Machine-learning estimates for known or invented materials.

Task: estimate the ML-r2SCAN+rVV10 result for triclinic O2H6As2Si (P-1).
Answer: hole mass 1.76 m_e

Q: What does ML-r2SCAN+rVV10 give for monoclinic Sc2Fe3BO9 (C2)?
A: The hole mass is 3.7 m_e.

Q: What does ML-r2SCAN+U give for BaNpTi4Mn2O14 (C2)?
A: The hole mass is 11.9 m_e.

Q: What does ML-r2SCAN+U give for rhombohedral TaV2LiO6 (R3)?
A: The hole mass is 10.0 m_e.

Task: estimate the ML-r2SCAN meta-GGA result for cubic InTaF6 (Ia-3).
Answer: hole mass 2.39 m_e

Task: estimate the ML-r2SCAN meta-GGA result for orthorhombic SmV6GaS13 (Fdd2).
Answer: hole mass 7.0 m_e

Task: estimate the ML-r2SCAN meta-GGA result for monoclinic Gd24Ga7SbO48 (Cm).
Answer: hole mass 9.8 m_e

Task: estimate the ML-r2SCAN+rVV10 result for monoclinic C16H14ClNO (P21).
Answer: hole mass 9.4 m_e

Q: What does ML-r2SCAN+U+rVV10 give for Na2ZrNpCl8 (P2/m)?
A: The hole mass is 5.6 m_e.

Q: What does ML-r2SCAN+rVV10 give for orthorhombic Rb2ZnI2Cl2 (Ama2)?
A: The hole mass is 2.27 m_e.

Q: What does ML-r2SCAN+rVV10, averaged at 300 K give for monoclinic Ag2BeGeTe3S (Cm)?
A: The mean hole mass is 0.42 mₑ.

Q: What does ML-r2SCAN+rVV10 give for Rb2PuO2Cl4 (C2/m)?
A: The hole mass is 4.8 m_e.

Task: estimate the ML-r2SCAN meta-GGA result for cubic Zn3BeS4 (P-43m).
Answer: hole mass 0.81 m_e

Task: estimate the ML-r2SCAN meta-GGA result for SrCd(WO4)2 (R-3).
Answer: hole mass 3.8 m_e

Q: What does ML-r2SCAN meta-GGA give for tetragonal TaBe9AsN6 (I41md)?
A: The hole mass is 0.73 m_e.

Q: What does ML-r2SCAN meta-GGA give for NaWO2(AsO4) (Pna21)?
A: The hole mass is 5.9 m_e.